* Ca5Pt2Ag2 (Cmce): ML-r²SCAN Im ε_inter at ħω = 0.75 eV 43.7